Approximate values from a learned model for known or invented materials (not simulated directly):

| formula | symmetry | functional | remark | result |
|---|---|---|---|---|
| Bi2NaO8VW | P1 | ML-G0W0 with spin-orbit coupling | - | predicted bandgap energy 1.8 eV |
| SrPb/amorphous SiO2 stack | - | ML-r2SCAN | a learned potential made the glass | unrelaxed work of separation 1.6 J m⁻² |